Surrogate-model predictions

| Compound | Space group | System | Functional | Result |
|---|---|---|---|---|
| monoclinic HfO2 | P21/c | Ca on Hf's site next to Fe on Hf's site | ML-predicted HSE06 | binding energy (positive if they attract) (between neutral defects) 0.72 eV |
| bixbyite In2O3 | - | complex of nitrogen substituting for oxygen and a beryllium atom at an interstitial site | ML-predicted HSE06 | binding energy with the Fermi level at mid-gap 0.5 eV |
| HfZrO4 | Pc | nearest-neighbor pair of a V_Zr vacancy and copper at a zirconium site, an ordered alloy | ML-predicted HSE06 | complex binding energy, Cu_Zr(-2) + v_Zr(-3) → Cu_Zr–v_Zr(-5) 0.36 eV |
| 4H-SiC | - | Ge substituting for Si as a nearest neighbour of Sb on the Si sublattice | surrogate HSE06 | binding energy evaluated at the conduction band's bottom -0.07 eV |
| alpha-Al2O3 | R-3c | Cr_i-Li_i complex | ML-predicted HSE06 | binding energy for Cr_i(+3) + Li_i(+1) → Cr_i–Li_i(+4) -0.95 eV |
| β-Ga2O3 | C2/m | 1NN complex of the Cl_O substitutional defect with I at a site normally held by O | estimated HSE06 | binding energy for all-neutral constituents -0.2 eV |
| hexagonal La2O3 | - | S on O's site next to interstitial O | surrogate HSE06 | pair binding energy for a Fermi level at the conduction band's bottom 0.48 eV |
| quartz (SiO2) | P3221 | complex of Be in place of one Si atom and a Mg atom occupying a Si site | surrogate HSE06 | neutral complex dissociation energy 3 eV |